Surrogate-model predictions

With ML-estimated HSE06, we obtain for Se on the O sublattice immediately neighbouring a single C atom replacing O in rutile SnO2 [P42/mnm] a binding energy (positive if they attract) (Fermi level at the valence band's top) of -2.07 eV.
With ML-HSE06, we obtain for Si on In's site next to interstitial Mn in zinc-blende InP an association energy for Si_In(+1) + Mn_i(+1) → Si_In–Mn_i(+2) of -0.17 eV.
With ML-predicted HSE06, we obtain for a nearest-neighbor pair of a H_i interstitial and a Cr atom at an interstitial site in cubic CaF2 (remark: shallow levels aren't counted) a ε(+1/0) referenced to the valence band edge of 5.58 eV.
With ML-r2SCAN, we obtain for P atom at an interstitial site [+1] in 4H-SiC an activation energy for migration of 1.47 eV.
Calculations on Se_O bound to a nearest-neighbour O vacancy carrying total charge +2 in HfO2 [Pca21] (polar orthorhombic) with ML-predicted r2SCAN yield an energy barrier for diffusion (excluding formation) of 1.87 eV.
With ML-estimated HSE06, we obtain for the C_Se-Li_Zn pair in zinc-blende ZnSe (remark: shallow levels aren't counted) a (-1/-2) level measured from the valence band maximum of 1.2 eV.
Calculations on a nearest-neighbor pair of Ni substituting for Ge and F on the O site in α-quartz GeO2 with ML-predicted HSE06 yield a binding energy (attraction positive) for F_O(+1) + Ni_Ge(-1) → F_O–Ni_Ge(0) of 1.95 eV.
With estimated HSE06, we obtain for a nearest-neighbor pair of interstitial gallium and tin replacing an indium atom in In0.5Ga0.5As, with In and Ga in alternate (001) planes (the real alloy is mostly random) a binding energy (attraction positive) for Sn_In(+1) + Ga_i(+1) + 2 e⁻ → Sn_In–Ga_i(0) of -0.04 eV.
Calculations on the 1NN complex of Ca substituting for Si with Fe at a site normally held by Si in α-quartz SiO2 with estimated HSE06 yield a reaction energy gain for Ca_Si(-1) + Fe_Si(-1) → Ca_Si–Fe_Si(-2) of 0.15 eV.
Calculations on a Mn atom occupying a Zr site paired with a Ni_i interstitial in zircon, ZrSiO4 with ML-HSE06 (remark: shallow levels aren't counted) yield an energy of the +3/+2 transition above the valence band top of 0.4 eV.
Calculations on Zn on the Be sublattice directly beside a single K atom replacing Be in wurtzite BeO with estimated HSE06 yield a fixed-charge binding energy (q = -1) of 0.07 eV.
Calculations on a complex of molybdenum at a lanthanum site and the oxygen vacancy in A-La2O3 with surrogate HSE06 (remark: shallow levels aren't counted) yield a transition level above valence band (+3/+2) of 3.55 eV.
With ML-estimated HSE06, we obtain for the first-neighbour pair formed by the W_B substitutional defect and H at an interstitial site in bulk hexagonal BN a fixed-charge binding energy (q = -1) of 1.52 eV.
With ML-estimated HSE06, we obtain for a single Ge atom replacing Al and the P_Al substitutional defect on neighbouring sites in wurtzite AlN a pair binding energy (Ge_Al(+1) + P_Al(+2) → Ge_Al–P_Al(+3)) of -1.1 eV.
Calculations on Ni migration by the interstitial mechanism in YF3 [Pnma] (orthorhombic, charge +3) with surrogate HSE06 yield a migration energy of 1.94 eV.
Calculations on a complex of an indium atom occupying a boron site and potassium substituting for boron in cubic BAs with surrogate HSE06 (remark: shallow levels aren't counted) yield a 0/-1 charge-state transition energy above the VBM of 1.08 eV.